Approximate values: calculated results with some random noise added.

The complex binding energy (isolated defects minus complex) for Fermi level at the host's own trapped hole's level for fluorine substituting for oxygen neighboring hafnium substituting for zirconium (F_O–Hf_Zr) in m-zirconium oxide, according to approximate HSE06 hybrid DFT, is -0.04 eV.
With exchange and correlation described by approximate HSE06 hybrid DFT, the complex binding energy (isolated defects minus complex) for Fermi level in the middle of the gap for fluorine substituting for sulfur neighboring tantalum substituting for molybdenum (F_S–Ta_Mo) in 2H-molybdenum(IV) sulfide is 0.74 eV.
Within approximate HSE06 hybrid DFT, the complex binding energy (isolated defects minus complex) for Cl_O (q = +1) + Vac_Zr (q = 0) → (Cl_O-Vac_Zr) (q = +1) for Cl on O's site next to a vacancy of Zr in monoclinic ZrO2 (P21/c) (remark: Cl_O–v_Zr(+1) can rearrange into a lower defect; the host may rearrange around Cl_O–v_Zr(+1); Cl_O–v_Zr can rearrange into a lower defect; the host may rearrange around v_Zr(0); v_Zr can rearrange into a lower defect) comes to 1.64 eV.
For the complex binding energy (isolated defects minus complex) for Mg_Si (q = -1) + S_O (q = 0) → (Mg_Si-S_O) (q = -1) for Mg on Si's site next to S on O's site in alpha-quartz SiO2 (P3221), the approximate PBE0 value is about 2.1 eV.
The approximate r2SCAN meta-GGA value of the complex binding energy (isolated defects minus complex) for W_Hf (q = +2) + Zr_Hf (q = 0) → (W_Hf-Zr_Hf) (q = +2) for tungsten substituting for hafnium neighboring zirconium substituting for hafnium (W_Hf–Zr_Hf) in baddeleyite-type hafnium dioxide is 0.37 eV.
The approximate HSE06 hybrid DFT result for the complex binding energy (isolated defects minus complex) for Ga_Al (q = 0) + Vac_N (q = -2) → (Ga_Al-Vac_N) (q = -2) of gallium substituting for aluminum neighboring a vacant nitrogen site (Ga_Al–Vac_N) in wurtzite aluminum nitride is about 1.4 eV.
